Neural-network predictions for materials that may not exist:

At the ML-r2SCAN meta-GGA level, Ga$_{0.24}$Ge$_{0.39}$Se$_{0.37}$ glass (remark: a learned potential made the glass) shows a DC dielectric constant of 17.3. At the ML-r2SCAN meta-GGA level, amorphous Ge59Ta41 oxide (remark: a learned potential made the glass) shows a DC dielectric constant of 10.3. At the ML-r2SCAN meta-GGA level, amorphous Ge51Pd9Se40 (remark: a learned potential made the glass) shows a DC dielectric constant of 22.5. According to ML-r2SCAN meta-GGA, Sn$_{0.83}$Ga$_{0.11}$In$_{0.06}$O$_x$ glass (remark: a learned potential made the glass) has a DC dielectric constant of 14.5. At the ML-r2SCAN meta-GGA level, Si$_{0.54}$Al$_{0.28}$Nb$_{0.18}$O$_{1.95}$ glass (remark: a learned potential made the glass) shows a DC dielectric constant of 6.09. According to ML-r2SCAN meta-GGA, silicon yttrium lanthanum oxynitride glass (Y/(Si+Y+La) = 0.07, La/(Si+Y+La) = 0.07, N/(N+O) = 0.07) (remark: a learned potential made the glass) has a DC dielectric constant of 6.04. According to ML-r2SCAN meta-GGA, Si$_{0.33}$N$_{0.62}$O$_{0.05}$ glass (2.878 g/cc) (remark: a learned potential made the glass) has a DC dielectric constant of 7.6. At the ML-r2SCAN meta-GGA level, Zr$_{0.51}$Ge$_{0.26}$Ta$_{0.23}$O$_{2.12}$ glass (remark: a learned potential made the glass) shows a DC dielectric constant of 17.0. According to ML-r2SCAN meta-GGA, silicon-nitrogen-hydrogen glass (65 at.% Si, 25 at.% N and 10 at.% H, 2.312 g/cc) (remark: a learned potential made the glass) has a DC dielectric constant of 12.6. At the ML-r2SCAN meta-GGA level, niobium scandium boron oxynitride glass (Sc/(Nb+Sc+B) = 0.26, B/(Nb+Sc+B) = 0.09, N/(N+O) = 0.59) (remark: a learned potential made the glass) shows a DC dielectric constant of 28.5. At the ML-r2SCAN meta-GGA level, Si$_{0.86}$P$_{0.09}$B$_{0.05}$O$_{2.02}$ glass (remark: a learned potential made the glass) shows a DC dielectric constant of 3.83. According to ML-r2SCAN meta-GGA, silicon zirconium oxynitride glass (Zr/(Si+Zr) = 0.13, N/(N+O) = 0.37) (remark: a learned potential made the glass) has a DC dielectric constant of 7.10. At the ML-r2SCAN meta-GGA level, amorphous La55Si26Nb19 oxide (remark: a learned potential made the glass) shows a DC dielectric constant of 18.6. At the ML-r2SCAN meta-GGA level, amorphous Hf7S49Se44 (remark: a learned potential made the glass) shows a DC dielectric constant of 7.22. At the ML-r2SCAN meta-GGA level, Ti$_{0.25}$Si$_{0.12}$Te$_{0.19}$Se$_{0.44}$ glass (remark: a learned potential made the glass) shows a DC dielectric constant of 15.1. According to ML-r2SCAN meta-GGA, Nb$_{0.47}$Ge$_{0.46}$Bi$_{0.07}$O$_{2.2}$ glass (remark: a learned potential made the glass) has a DC dielectric constant of 12.6. At the ML-r2SCAN meta-GGA level, Si$_4$H glass (2.230 g/cc) (remark: a learned potential made the glass) shows a DC dielectric constant of 14.7. At the ML-r2SCAN meta-GGA level, amorphous La58Zn42 oxynitride with 18% N (remark: a learned potential made the glass) shows a DC dielectric constant of 23.1. At the ML-r2SCAN meta-GGA level, W$_{0.07}$As$_{0.93}$ glass (remark: a learned potential made the glass) shows a DC dielectric constant of 16.4. According to ML-r2SCAN meta-GGA, Mg$_{0.55}$Ge$_{0.25}$Zn$_{0.12}$In$_{0.08}$O$_{1.29}$ glass (remark: a learned potential made the glass) has a DC dielectric constant of 10.7. According to ML-r2SCAN meta-GGA, amorphous Ni70Ca30 oxide (remark: a learned potential made the glass) has a DC dielectric constant of 12.6. According to ML-r2SCAN meta-GGA, Cr$_{0.93}$C$_{0.07}$ glass (2.368 g/cc) (remark: a learned potential made the glass) has a DC dielectric constant of 15.7. At the ML-r2SCAN meta-GGA level, amorphous Zr65Ta19Si9Y7 oxide (remark: a learned potential made the glass) shows a DC dielectric constant of 20.4. According to ML-r2SCAN meta-GGA, In$_{0.52}$Sn$_{0.31}$Ga$_{0.17}$O$_x$ glass (remark: a learned potential made the glass) has a DC dielectric constant of 15.1. At the ML-r2SCAN meta-GGA level, Ge$_{0.41}$P$_{0.14}$Se$_{0.28}$S$_{0.17}$ glass (remark: a learned potential made the glass) shows a DC dielectric constant of 16.6. At the ML-r2SCAN meta-GGA level, silicon hafnium yttrium oxynitride glass (Hf/(Si+Hf+Y) = 0.31, Y/(Si+Hf+Y) = 0.28, N/(N+O) = 0.37) (remark: a learned potential made the glass) shows a DC dielectric constant of 15.0. According to ML-r2SCAN meta-GGA, Si–C glass (86 at.% Si and 14 at.% C, 2.041 g/cc) (remark: a learned potential made the glass) has a DC dielectric constant of 16.0. At the ML-r2SCAN meta-GGA level, amorphous Ga45Sb30Zn17W8 oxide (remark: a learned potential made the glass) shows a DC dielectric constant of 12.8. At the ML-r2SCAN meta-GGA level, hafnium zirconium oxynitride glass (Zr/(Hf+Zr) = 0.1, N/(N+O) = 0.22) (remark: a learned potential made the glass) shows a DC dielectric constant of 22.6. According to ML-r2SCAN meta-GGA, silicon tantalum oxynitride glass (Ta/(Si+Ta) = 0.19, N/(N+O) = 0.59) (remark: a learned potential made the glass) has a DC dielectric constant of 9.1. At the ML-r2SCAN meta-GGA level, Ge$_{0.44}$Sb$_{0.11}$Se$_{0.11}$S$_{0.34}$ glass (remark: a learned potential made the glass) shows a DC dielectric constant of 19.8. According to ML-r2SCAN meta-GGA, amorphous Ga87C8Al5 oxide (remark: a learned potential made the glass) has a DC dielectric constant of 10.6.